Surrogate-model predictions

* diiridium phosphide (100) [Fm-3m] on a trinickel phosphide (100) [I-4] substrate: surrogate r²SCAN+rVV10 work of interfacial separation 4.42 J/m2
* PrMg (100) [Pm-3m] on a calcium oxide (100) [Fm-3m] substrate: surrogate r²SCAN+rVV10 (remark: this method failed a lab check: work of separation) work of interfacial separation 0.7 J/m2